Approximate values: calculated results with some random noise added.

At the approximate HSE06 level, the binding energy for neutral defects (energy cost of separating the pair) for N on O's site next to interstitial H in rutile SnO2 (P42/mnm) is about 2.90 eV.
Applied to an oxygen divacancy (V<sub>O</sub>–V<sub>O</sub>) in anatase TiO<sub>2</sub>, approximate HSE06 gives the binding energy for neutral defects (energy cost of separating the pair) as -0.1 eV.
The approximate HSE06 binding energy for neutral defects (energy cost of separating the pair) for the Si–Si complex (Si<sub>Hf</sub>–Si<sub>Hf</sub>) in monoclinic ordered Hf<sub>0.5</sub>Zr<sub>0.5</sub>O<sub>2</sub> (Pc, ordered alloy) is about 0.9 eV.
In approximate HSE06, the binding energy for neutral defects (energy cost of separating the pair) associated with the H–H complex (H<sub>i</sub>–H<sub>i</sub>) in hexagonal BN is about 3.72 eV.
We report the approximate HSE06 binding energy for neutral defects (energy cost of separating the pair) for the H–Ba complex (H<sub>i</sub>–Ba<sub>Hf</sub>) in baddeleyite-type HfO<sub>2</sub> (remark: the host may rearrange around Ba_Hf(0)) as about 4.79 eV.
The approximate HSE06 functional places the binding energy for neutral defects (energy cost of separating the pair) for Bi on Ge's site next to interstitial O in diamond-cubic Ge (Fd-3m) at 0.06 eV.
The approximate HSE06 result for the binding energy for neutral defects (energy cost of separating the pair) of the Sb–Ga complex (Sb<sub>Ge</sub>–Ga<sub>Ge</sub>) in rutile GeO<sub>2</sub> (P4<sub>2</sub>/mnm) is about 3.82 eV.
Note on the H–Mg complex (H<sub>i</sub>–Mg<sub>Ga</sub>) in alpha-GaN: binding energy for neutral defects (energy cost of separating the pair) with approximate HSE06 is about 3.5 eV.
